Estimated by a model fitted to DFT

crystal & functional & work of separation [J/m²] \\
\hline
Fd-3m ScNi2(100) on Fm-3m ZrN(100) & ML-r²SCAN+rVV10 & 2.58 \\